Values estimated by a neural network for materials that may not exist (not calculations).

According to ML-r2SCAN+rVV10 with HSE06 band edges, a PrOBr(001)/Bi2TeO6(010) junction (remark: 4f levels left out) has a valence offset (film less substrate) of -0.1 eV.

At the ML-r2SCAN with HSE06's shift level, amorphous Al0.47Si0.42Hf0.11O1.328N0.291 (remark: a learned potential made the glass; this method failed a lab check) shows a predicted Tauc gap of 5.1 eV.

According to an ML model of a dielectric-dependent hybrid with spin–orbit coupling, a NaTaO3/Ba0.5Pb0.5Sn0.25Ti0.75O3 heterostructure on a (001) La0.5Y0.5ScO3 substrate (remark: this method failed a lab check) has an electron barrier from the first layer into the second of -0.5 eV.

According to ML-r2SCAN+rVV10 with HSE06 band edges, single-layer ZrSe3/MoSi2(110) (remark: this method failed a lab check) has an electron barrier of 0.3 eV.

At the ML-r2SCAN+rVV10 with HSE06 band edges level, single-layer Sb2Te3/As(0001) (remark: this method failed a lab check) shows an electron barrier of -0.1 eV.

According to ML-r2SCAN with HSE06's shift, amorphous Ti75Si16Sr9 oxynitride with 44% N (remark: a learned potential made the glass; this method failed a lab check) has a predicted Tauc gap of 3.1 eV.

According to ML-HSE06, a Be13C5N2(001) slab [I-4m2] (from the bulk band edges) has an ionization potential of 3.8 eV.

According to ML-r2SCAN, Ti2ZnCuBa4O12 [C2/m] has a formation energy of -2.6 eV/atom.

At the ML-r2SCAN+rVV10 with HSE06 band edges level, R3c BaB2O4(11-20) on Fm-3m SrO(100) shows a valence offset (film less substrate) of -1.7 eV.

According to ML-r2SCAN, Sn3Zr6C4 [P63/mmc] has a bulk modulus of 142 GPa.

At the ML-PBEsol level, the (104) surface of La3VNTe3 [P4/nmm] shows a surface energy of 0.6 J/m2.

According to ML-DD-RSH-CAM, lanthanum on the calcium site (La_Ca) in LaCa2SbO6 [Pc] (remark: further charges may be stable) has a transition level above valence band (+1/0) of 6.4 eV.

According to ML-r2SCAN, MoGa2O6 [P63/mcm] has a bulk modulus of 206 GPa.

According to ML-r2SCAN, Zn3AlTi8Ge8 [P-3m1] has a resistivity at 300 K of 59 μΩ cm.

According to ML-r2SCAN with HSE06 band edges, an oxygen vacancy defect (Vac_O) in TaSbO5 [P21/c] (in the growth environment that most promotes this defect) (remark: further charges may be stable) has a formation energy with Fermi level in mid gap of 1.1 eV.

According to ML-r2SCAN+U+rVV10, Co3Tl3Ce4Rb3Br22 [P21/m] has an electron effective mass of 37 m_e.